formula & space group & case & theory & remark & result \\
\hline
Hf3H2S2 & I-4m2 & - & ML-r²SCAN & - & electron-phonon resistivity at 300 K 35.5 μΩ·cm \\
Ag1 Te6 Ti3 & R-3 & neutral Te monovacancy, Te-rich conditions & ML-r2SCAN+rVV10 & - & formation energy E$_f$ 2.13 eV \\
Bi2 Mn2 O7 & Fd-3m & (110) surface plane & ML-r2SCAN+U & - & valence band maximum below the vacuum level 5.58 eV \\
Al2 O4 Zn1 & Fd-3m & Al-site Si & ML-r2SCAN with HSE06 band edges & further charges may be stable & (+/0) charge transition level above the VBM 5.98 eV \\
In1 Sn2 Te4 & I-42d & - & ML-r2SCAN+rVV10 & - & plasma energy ħω_p 2.25 eV \\
Cr2Ru2O11 & R-3m & - & ML-r2SCAN+U and HSE06 & - & high-frequency dielectric constant ε$_∞$ 6.67 \\
Na1 S4 Si1 Sr4 & I-4 & (132) surface plane & ML-r2SCAN+rVV10 & - & valence band maximum below the vacuum level 3.38 eV \\
CaSc2TiO6 & R3 & Mg on Sc's site & ML-r2SCAN with HSE06 band edges & further charges may be stable & (0/-) charge transition level above the VBM 1.05 eV \\
amorphous Mg$_{26.6}$Al$_{13.6}$B$_{10}$O$_{25.4}$N$_{24.4}$ & - & - & ML-r²SCAN & a learned potential made the glass & static k value 9.4 \\
Zn$_{0.25}$Mg$_{0.75}$S$_{0.4375}$Te$_{0.5625}$/Zn$_{0.4375}$Cd$_{0.0625}$Mg$_{0.5}$Te interface on a (001) Zn$_{0.625}$Cd$_{0.375}$Te substrate & - & - & ML-HSE06 + SOC & this method failed a lab check & conduction band offset (Zn$_{0.4375}$Cd$_{0.0625}$Mg$_{0.5}$Te relative to Zn$_{0.25}$Mg$_{0.75}$S$_{0.4375}$Te$_{0.5625}$) 0.28 eV \\
Hf4 In5 Rh8 Zn1 & P6/mmm & (10-11) surface plane & ML-r²SCAN & - & work function φ 4.22 eV \\
CdGeAs2 & I-42d & Sb on Ge's site, in the growth that favours it most & ML-r2SCAN+rVV10 with HSE06 band edges & further charges may be stable & defect formation energy at mid-gap 0.51 eV \\
amorphous Si$_{25.5}$Ta$_{5.8}$Y$_{5.1}$O$_{44.5}$N$_{19.1}$ & - & - & ML-r²SCAN & a learned potential made the glass & ΔE$_f$ -2.39 eV per atom \\
amorphous In77Zn19Co4 oxide & - & - & ML-r2SCAN with HSE06's shift & a learned potential made the glass; this method failed a lab check & estimated E$_{Tauc}$ 1.96 eV \\
amorphous Si62Al19Sc19 oxynitride with 23% N & - & - & ML-r²SCAN & a learned potential made the glass & estimated bandgap with tail states 3.32 eV \\
B-type pentoxide-type Nb$_2$O$_5$(111)/Pd(111) interface & - & - & ML-r2SCAN+rVV10 & this method failed a lab check & separation work 1.06 J m-2 \\